2L-FeTe2 by ML-r2SCAN+rVV10 (remark: this method failed a lab check) => work of adhesion (Wad) 0.45 J m-2